A fitted model's guesses for materials that may not exist:

When Mn3As2Sb [P-62m, no. 189] is calculated with ML-r2SCAN+rVV10 (remark: without LO-TO splitting), the highest Γ-point phonon frequency is 250 cm^-1.
When KBaVS4 [P21/m, no. 11] is calculated with ML-r2SCAN+rVV10 (remark: without LO-TO splitting), the highest Γ-point phonon frequency is 502 cm^-1.
When Hf5InN5 [C2/m, no. 12] is calculated with ML-r2SCAN+rVV10 (remark: without LO-TO splitting), the highest Γ-point phonon frequency is 627 cm^-1.
When Fe2O(SO4)2 [Cmce, no. 64] is calculated with ML-r2SCAN+U (remark: without LO-TO splitting), the highest Γ-point phonon frequency is 1277 cm^-1.
We ran ML-DFT (r2SCAN) on Au2Al5 [P63/mmc, no. 194] (remark: without LO-TO splitting) and found that its highest Γ-point phonon frequency is 361 cm^-1.
When Na2Ga2GeTe6 [Fdd2, no. 43] is calculated with ML-DFT (r2SCAN) (remark: without LO-TO splitting), the highest Γ-point phonon frequency is 247 cm^-1.
When Gd3AgSnS7 [P63] is calculated with ML-DFT (r2SCAN) (remark: without LO-TO splitting), the highest Γ-point phonon frequency is 383 cm^-1.
When Y2SnS4 [C2/m, no. 12] is calculated with ML-r2SCAN+rVV10 (remark: without LO-TO splitting), the highest Γ-point phonon frequency is 305 cm^-1.